{"formula": "Ca2Pd6P (calcium palladium phosphide)", "sg": "R-3m", "xc": "ML-PBEsol", "phonon-limited resistivity at 300 K [μΩ cm]": 23.1}
{"formula": "ZrAl8Te2Se4", "sg": "P-31m", "xc": "ML-r2SCAN", "phonon-limited resistivity at 300 K [μΩ cm]": 54}